Q: What does ML-r2SCAN give for Cr3Fe9Sb12Ru12N4 in P31m?
A: The bulk modulus is 151 GPa.

Q: What does ML-r2SCAN give for Sr5Sb2O2 in No. 123?
A: The bulk modulus is 47.4 GPa.